These calculated values have been blurred a little, so none is exact

approximate HSE06 run on 4H-SiC, Mg_Si-Sc_Si complex finished: neutral complex dissociation energy = 0.23 eV
approximate HSE06 run on monoclinic HfO2, La atom occupying a Hf site next to W in place of one Hf atom finished: ε(-1/-2) − E_V = 4.91 eV